Estimated by a model fitted to DFT

With ML-estimated r²SCAN+rVV10, we obtain for a film of monoclinic In6S7(101) on antifluorite Na2O(110) an ideal work of separation of 0.7 J m-2.
With ML-estimated r²SCAN+rVV10, we obtain for the interface between Ir(111) and SnO2-terminated BaSnO3(001) (remark: this method failed a lab check: a work of adhesion's change between two substrates) an ideal work of separation of 2.1 J m-2.
With ML-estimated r²SCAN+rVV10, we obtain for a film of orthorhombic perovskite KNbO3(100) on mullite-type Bi2Al4O9(001) an ideal work of separation of 0.5 J m-2.
Calculations on a film of orthorhombic TiSi(001) on hexagonal Co(10-10) with ML-estimated r²SCAN+rVV10 yield an ideal work of separation of 3.7 J m-2.
With ML-estimated r²SCAN+rVV10, we obtain for I222 Ag2BaSnS4(100) on P63mc CdBr2(0001) an ideal work of separation of 0.2 J m-2.
Calculations on a film of tetragonal MnAl(001) on orthorhombic SrHfO3(101) with ML-estimated r²SCAN+rVV10 (remark: this method failed a lab check: work of separation) yield an ideal work of separation of 1.7 J m-2.
Calculations on Amm2 BaTiO3(010) on P21/m In6S7(100) with ML-estimated r²SCAN+rVV10 yield an ideal work of separation of 0.7 J m-2.
Calculations on a film of body-centered cubic Ta(110) on orthorhombic MgGeN2(100) with ML-estimated r²SCAN+rVV10 (remark: this method failed a lab check: work of separation) yield an ideal work of separation of 3.1 J m-2.
Calculations on a film of full-Heusler Co2MnSn(100) on face-centered cubic Au(111) with ML-estimated r²SCAN+rVV10 yield an ideal work of separation of 3.1 J m-2.
With ML-estimated r²SCAN+rVV10, we obtain for a film of cubic LaMg(100) on NaCl-type InTe(111) an ideal work of separation of 2.4 J m-2.
Calculations on P63/mmc CrSb(0001) on Cmm2 V2MoO8(010) with ML-estimated r²SCAN+rVV10 (remark: this method failed a lab check: work of separation) yield an ideal work of separation of 3.3 J m-2.
Calculations on P-3m1 BaMg2Sb2(0001) on F-43m InAs(110) with ML-estimated r²SCAN+rVV10 yield an ideal work of separation of 0.7 J m-2.
With ML-estimated r²SCAN+rVV10, we obtain for a film of hexagonal CaTa4O11(10-12) on wurtzite-kesterite Ag2ZnSiS4(010) an ideal work of separation of 0.9 J m-2.
Calculations on a film of cubic SrO(100) on tetragonal WO3(001) with ML-estimated r²SCAN+rVV10 yield an ideal work of separation of 0.5 J m-2.
With ML-estimated r²SCAN+rVV10, we obtain for a film of hexagonal Zr5Ge3(0001) on hexagonal Pt2Si3(0001) an ideal work of separation of 3.2 J m-2.
With ML-estimated r²SCAN+rVV10, we obtain for a film of hexagonal Ho(10-10) on tetragonal Nb4N5(100) an ideal work of separation of 3.7 J m-2.